Estimates, from a fitted model

Columns: ML-estimated Debye temperature θ_D [K]; ML-estimated bulk modulus [GPa]; ML-estimated enthalpy of formation from the elements [eV atom⁻¹]; ML-estimated volume per atom [Å³ per atom]
Cu3 O12 Ru4 Sr1 | 495 220 -1.29 10.39
LuSbBi | 178 62 -0.67 27.6
Ce1 N1 Si2 W2 (space group P4/mmm) | 361 190 -0.70 15.63
Ga0.7784In0.1946Te | 174 28 -0.46 29.7
ordered Ga0.5In0.5Pd | 246 130 -0.63 15.93
NdAl2Cu2 | 352 90 -0.44 17.86
SrPt4Si12 | 300 140 -0.44 16.45
Nb5 P1 Si2 | 446 200 -0.76 15.77
Nd2 Si1 Zn5 | 320 78 -0.53 19.44
Sc6Se7 | 339 78 -1.91 21.2
Eu(InPd)2 | 178 75 -0.73 22.2
Ge2 O4 Sn1 | 324 47 -1.67 14.67
Ca1 Ir2 Si2 | 344 150 -0.92 16.50
Ce3 Hf6 Si2 | 209 80 -0.48 23.8
Zn0.97Ag0.12Pb0.94Au0.97 (space group Fd-3m) | 154 78 -0.10 20.8
GdPd3B0.264C0.176 | 246 150 -0.74 16.01
Nb0.9Ti0.1 | 262 160 -0.04 18.02
Ca1 Co2 O8 P2 | 459 73 -2.44 12.16
Bi1 Ce1 Ti1 | 180 57 -0.70 26.7
As6 Ba5 Ga2 | 220 40 -1.08 31.0
SbAu | 151 68 -0.05 23.3
As1 Ni1 V1 | 359 150 -0.46 13.02
Ta0.3AlNb0.7Cu2 | 311 150 -0.24 14.09
K4 Si19 Sn4 | 383 67 -0.08 22.2
Co7.4Ni1.6S8 | 411 110 -0.51 14.51
Al3 Fe7 | 477 140 -0.21 12.31
Re1 Zn3 | 363 140 -0.02 14.32
Co1 Pt4 Sm1 | 279 190 -0.59 17.02
V0.9Si0.1 (space group Im-3m) | 469 180 -0.22 13.57
V2 Y1 | 225 90 0.04 19.24
Ga2 Rh3 Ta15 Ti4 | 295 200 -0.27 17.10
CuIr2Te3.88S0.12 | 159 80 -0.27 23.0